Estimates for ideal, clean interfaces

- Pd7Se4 (110) [P21212]/Nb (110) [Im-3m] interface: estimated r2SCAN+rVV10 work of separation 3.94 J/m2
- ScPd3 (100) [Pm-3m]/MoN (10-10) [P63mc] interface: estimated r2SCAN+rVV10 work of separation 3.67 J/m2
- IrO2 (100) [P42/mnm]/KAuO2 (011) [Pmmm] interface: estimated r2SCAN+rVV10 (remark: this method failed a lab check: work of separation) work of separation 1.36 J/m2
- Au (110) [Fm-3m]/HgCdTe2 (112) [P-4m2] [zincblende (110)] interface: estimated r2SCAN+rVV10 (remark: this method failed a lab check: work of separation) work of separation 1.08 J/m2
- Al(001) on Sr2TiO4(001) (K2NiF4 structure): estimated r2SCAN+rVV10 (remark: this method failed a lab check: a work of adhesion's change between two substrates) work of separation 1.03 J/m2
- P-3m1 Ta2C(10-10) on Pbca PdSe2(001): estimated r2SCAN+rVV10 (remark: this method failed a lab check: work of separation) work of separation 3.33 J/m2
- LuRh2 (110) [Fd-3m]/Pt (111) [Fm-3m] interface: estimated r2SCAN+rVV10 work of separation 4.4 J/m2
- P-62m Pt2Ge(10-11) on I4/m Nb4N5(001): estimated r2SCAN+rVV10 work of separation 1.95 J/m2